Calculated results with some random noise added

Formula, Space group, Case, Method, Remark, Result
bulk 2H-MoS2, P63/mmc, "germanium interstitial migration, doubly positive", approximate HSE06, "r2SCAN's barrier changed by -0.16 eV from the smaller supercell to the larger, so it may not be converged in the cell's size", migration barrier within the (0 0 1) plane 1.47 eV
fcc Ir, Fm-3m, helium interstitial migration, approximate r2SCAN, -, E_m (3D) 0.58 eV
3C-SiC, F-43m, "germanium interstitial migration, net charge +4", approximate HSE06, -, E_m (3D) 3.97 eV
BAs, F-43m, "La migration by the interstitial mechanism, zinc-blende, charge +3", approximate r2SCAN, "r2SCAN's barrier changed by -0.31 eV from the smaller supercell to the larger, so it may not be converged in the cell's size; The final single points moved r2SCAN's barrier by +0.19 eV, so it depends on the k-points, or on which electronic state a run finds", E_m (3D) 2.38 eV